Machine-learning estimates, not calculations

Fd-3m PrMg2(111)/Pm-3m FeRh(110) stack / surrogate r2SCAN+rVV10 / work per unit area to separate the interface into two free surfaces: 2.7 J m-2
P63/mmc Be(10-10) on P42/nmc HfO2(101) / surrogate r2SCAN+rVV10 (remark: this method failed a lab check: work of separation) / work per unit area to separate the interface into two free surfaces: 1.2 J m-2
Im-3m W(110)/F-43m Li2AgSb(100) stack / surrogate r2SCAN+rVV10 (remark: this method failed a lab check: work of separation) / work per unit area to separate the interface into two free surfaces: 2.3 J m-2
Fm-3m Pd(111)/P4_2/mnm MnF2(110) stack / surrogate r2SCAN+rVV10 (remark: this method failed a lab check: work of separation) / work per unit area to separate the interface into two free surfaces: 0.8 J m-2
P-62m TaN(10-10)/P4_2/mnm MoO2(100) stack / surrogate r2SCAN+rVV10 / work per unit area to separate the interface into two free surfaces: 2.7 J m-2
Imm2 Cu2GeTe3(010)/Fm-3m Pt(111) stack / surrogate r2SCAN+rVV10 / work per unit area to separate the interface into two free surfaces: 1.9 J m-2
film of Ag(001) on spinel-structured MgGa2O4(001) / surrogate r2SCAN+rVV10 (remark: this method failed a lab check: a work of adhesion's change between two substrates) / reversible work per unit area to separate the interface into two free surfaces: 0.8 J m-2
film of Al(111) on Re-terminated rhenium diboride-structured ReB2(0001) / surrogate r2SCAN+rVV10 (remark: this method has passed no lab check, and failed one on pairs that react) / reversible work per unit area to separate the interface into two free surfaces: 4.8 J m-2
I4/mmm VNi3(101) on Fm-3m Fe3Al(110) / surrogate r2SCAN+rVV10 / work per unit area to separate the interface into two free surfaces: 4.8 J m-2
Pm-3m HoHg(100)/I-4 ZnGa2Se4(001) stack / surrogate r2SCAN+rVV10 (remark: this method failed a lab check: work of separation) / work per unit area to separate the interface into two free surfaces: 3 J m-2
Fm-3m ZrC(100)/P6_3/mmc Be(10-10) stack / surrogate r2SCAN+rVV10 / work per unit area to separate the interface into two free surfaces: 2.5 J m-2
Sr(111) on YSi(111) (CrB structure) / surrogate r2SCAN+rVV10 (remark: this method has passed no lab check, and failed one on pairs that react) / reversible work per unit area to separate the interface into two free surfaces: 1.2 J m-2
Pna2_1 ZnGeN2(100)/P-3m1 La2O2S(01-11) stack / surrogate r2SCAN+rVV10 / work per unit area to separate the interface into two free surfaces: 1.5 J m-2
P-3m1 TiTe2(0001)/R-3m Ba3Nb2O8(0001) stack / surrogate r2SCAN+rVV10 (remark: this method failed a lab check: work of separation) / work per unit area to separate the interface into two free surfaces: 0.3 J m-2
film of Hf(0001) on W5Si3-structured Mo5Si3(101) / surrogate r2SCAN+rVV10 (remark: this method has passed no lab check, and failed one on pairs that react) / reversible work per unit area to separate the interface into two free surfaces: 4.5 J m-2
Pm-3m Ni3Si(100) on Cmcm AgCuS(010) / surrogate r2SCAN+rVV10 (remark: this method failed a lab check: work of separation) / work per unit area to separate the interface into two free surfaces: 3.1 J m-2
P4/mmm FePt(001)/F-43m GaSb(100) stack / surrogate r2SCAN+rVV10 (remark: this method failed a lab check: work of separation) / work per unit area to separate the interface into two free surfaces: 3 J m-2
Cmcm ZrSi2(010)/P2_1/c NdS2(010) stack / surrogate r2SCAN+rVV10 (remark: this method failed a lab check: work of separation) / work per unit area to separate the interface into two free surfaces: 2.1 J m-2
P4_2/mbc SeO2(100)/P6_3/mmc MnTe(10-12) stack / surrogate r2SCAN+rVV10 / work per unit area to separate the interface into two free surfaces: 0.7 J m-2
Pm-3m BaMoO3(100)/R-3m AgInO2(01-12) stack / surrogate r2SCAN+rVV10 (remark: this method failed a lab check: work of separation) / work per unit area to separate the interface into two free surfaces: 1.4 J m-2
Ce(111) on Hf-ended HfB2(0001) (aluminium diboride structure) / surrogate r2SCAN+rVV10 (remark: this method has passed no lab check, and failed one on pairs that react) / reversible work per unit area to separate the interface into two free surfaces: 3.1 J m-2
R-3m As(0001) on P63/mmc CuScO2(10-10) / surrogate r2SCAN+rVV10 (remark: this method failed a lab check: work of separation) / work per unit area to separate the interface into two free surfaces: 0.4 J m-2
Mg(0001) on ZrO2(001) (tetragonal zirconia structure) / surrogate r2SCAN+rVV10 (remark: this method failed a lab check: a work of adhesion's change between two substrates) / reversible work per unit area to separate the interface into two free surfaces: 1 J m-2
Im-3m K(110)/I4_1/amd Sn(101) stack / surrogate r2SCAN+rVV10 / work per unit area to separate the interface into two free surfaces: 0.9 J m-2
Fm-3m Au(100)/F-43m LuNiSb(100) stack / surrogate r2SCAN+rVV10 (remark: this method failed a lab check: work of separation) / work per unit area to separate the interface into two free surfaces: 2.4 J m-2
P42/mnm V8N(110) on F-43m GaN(110) / surrogate r2SCAN+rVV10 (remark: this method failed a lab check: work of separation) / work per unit area to separate the interface into two free surfaces: 3.3 J m-2
I-42d CuGaS2(110)/P2_1/c Ba2TiO4(10-1) stack / surrogate r2SCAN+rVV10 / work per unit area to separate the interface into two free surfaces: 1.2 J m-2
P6/mmm NbAu2(11-20) on Pnma SrCaSn(001) / surrogate r2SCAN+rVV10 (remark: this method failed a lab check: work of separation) / work per unit area to separate the interface into two free surfaces: 2 J m-2
Fm-3m Co(100)/Pnma NiGe(011) stack / surrogate r2SCAN+rVV10 / work per unit area to separate the interface into two free surfaces: 3 J m-2
Cmcm TiSi2(010)/Fm-3m Na2Te(110) stack / surrogate r2SCAN+rVV10 (remark: this method failed a lab check: work of separation) / work per unit area to separate the interface into two free surfaces: 0.9 J m-2
Pm-3m HoTl(111)/Pnma Cr3C(010) stack / surrogate r2SCAN+rVV10 / work per unit area to separate the interface into two free surfaces: 3.6 J m-2
P63/mmc AlTi4N3(0001) on P42/mnm MoO2(001) / surrogate r2SCAN+rVV10 / work per unit area to separate the interface into two free surfaces: 4.1 J m-2